Estimated by a model fitted to DFT

crystal	space group	system	functional	remark	result
hexagonal GeO2	-	sulfur substitutional on oxygen neighboring vanadium at an interstitial site	ML-hybrid DFT (HSE06)	-	Eb for S_{O}^+2 + vanadium_{i}^+2 → (S_{O}–vanadium_{i})^+4 (> 0 is attractive) -1.58 eV
Si3N4	P63/m	Zn migration by the interstitial mechanism, β-phase, charge 0	ML-predicted r2SCAN	-	diffusion barrier 0.12 eV
Cu2O	-	interstitially diffusing Co carrying total charge 0, cuprite	ML-r2SCAN	-	migration enthalpy 0.5 eV
monoclinic HfO2	-	H interstitial and the As-on-Hf substitution side by side	ML-HSE06	shallow levels aren't counted	transition level below conduction band (0/-2) 1.52 eV
wurtzite AlN	P63mc	Ca on Al's site next to Cd on Al's site	ML-HSE06	shallow levels aren't counted	(0/-1) level measured from the valence band maximum 0.93 eV
wurtzite ZnO	-	nearest-neighbour pair of Nb on the Zn sublattice and one Be atom in an interstitial position	ML-predicted HSE06	-	binding energy in the neutral charge state -0.27 eV
rhombohedral LaAlO3	R-3c	Si on Al's site next to interstitial vanadium (V, which isn't a vacancy)	ML-estimated DFT-HSE06	-	binding energy of the complex (positive = bound) for Si_Al• + vanadiumᵢ• ⇌ (Si_Al–vanadiumᵢ)•• 0.09 eV
Si-I	-	substitutional Mg on the Si site immediately neighbouring one Al atom in place of a host Si atom	estimated HSE06	-	binding energy (Fermi level at the valence band's top) 1.34 eV
LiTaO3	R3c	Sc interstitial with charge +3, rhombohedral	estimated r2SCAN	-	migration enthalpy 2.57 eV
zinc-blende GaSb	-	nearest-neighbor pair of strontium substituting for gallium and an Al_Ga substitution	ML-predicted HSE06	shallow levels aren't counted	thermodynamic charge transition level (0/-1) from the valence band 0.02 eV
bulk hexagonal BN	-	B_N-Na_i pair	estimated HSE06	-	neutral complex dissociation energy 3.45 eV
TaC	Fm-3m	Ga_C–V_C pair, rock-salt	ML-estimated r2SCAN	-	migration enthalpy 4.12 eV